Estimates for ideal, clean interfaces

When R-3m RbLuO2(0001) on Pm-3m CsCl(110) is calculated with ML-r²SCAN+rVV10, the work per unit area to separate the interface into two free surfaces is 0.23 J/m². We ran ML-r²SCAN+rVV10 on a tetragonal YSi$_2$(001)/tetragonal Ni$_2$B(101) stack and found that its work per unit area to separate the interface into two free surfaces is 4.22 J/m². We ran ML-r²SCAN+rVV10 on a rock-salt InTe(110)/rhombohedral CsGeI$_3$(11-20) stack (remark: this method failed a lab check: work of separation) and found that its work per unit area to separate the interface into two free surfaces is 0.3 J/m². We ran ML-r²SCAN+rVV10 on an orthorhombic Cd$_2$GeAs$_4$(001)/cubic SrO(100) stack and found that its work per unit area to separate the interface into two free surfaces is 0.4 J/m².